Values estimated by a neural network (not simulated directly).

Q: What does ML-r2SCAN give for Gd₃Ni₁₅B₄ (gadolinium nickel boride) (No. 191)?
A: The direction-averaged coefficient of linear thermal expansion (CLTE) at room temperature is 10 10⁻⁶/K.

Q: What does ML-r2SCAN with HSE06 band edges give for Se_Sc in YSc₃Se₆ (yttrium scandium selenide) (No. 146) (remark: further charges may be stable)?
A: The trap level E_t − E_v (0/-1) is 0.8 eV.

Task: estimate the ML-r2SCAN result for Ca4YZn6In6Pd (P6/mmm).
Answer: bare plasma frequency ω_pl 4.0 eV

Q: What does ML-r2SCAN+U give for the (100) surface of MgNi₃O₄ (magnesium nickel oxide) (No. 223) (from the bulk band edges)?
A: The VBM depth below vacuum is 4.3 eV.

Q: What does ML-r2SCAN give for amorphous Si35Ge6Sb17Te42 (remark: a learned potential made the glass)?
A: The zero-frequency dielectric constant is 18.

Task: estimate the ML-r2SCAN result for Y₂Pt₃Si₂ (yttrium platinum silicide) (No. 12) (remark: without LO-TO splitting).
Answer: top zone-centre optical mode 402 cm-1

Q: What does ML-r2SCAN+rVV10 give for tetragonal Ta₂Se(001) deposited on orthorhombic Mg₂SiO₄(100) (remark: this method failed a lab check)?
A: The work of separation per unit area is 0.5 J/m².

Task: estimate the ML-r2SCAN+rVV10 with HSE06 band edges result for hexagonal Ta₅N₆(0001) on top of tetragonal BaMoO₄(001) (remark: this method failed a lab check).
Answer: Schottky barrier Φ_n 0.6 eV

Q: What does ML-r2SCAN give for non-crystalline Al₁₈.₅Bi₁₇.₃Zr₃.₅O₆₀.₇ (remark: a learned potential made the glass)?
A: The zero-frequency dielectric constant is 18.

Task: estimate the ML-r2SCAN+rVV10 result for hexagonal Tb(0001) deposited on orthorhombic ZnSb(010) (remark: this method failed a lab check).
Answer: work of separation per unit area 2.3 J/m²

Q: What does ML-HSE06 with spin–orbit coupling give for InₓGa₁₋ₓAs (x = 0.875)/AlSb grown on GaAs(001) (remark: this method failed a lab check)?
A: The VBM of the first layer relative to the second layer is -0.4 eV.

Task: estimate the ML-r2SCAN result for ScNi₂B₂C (No. 139).
Answer: electron-phonon resistivity at 300 K 33 μΩ cm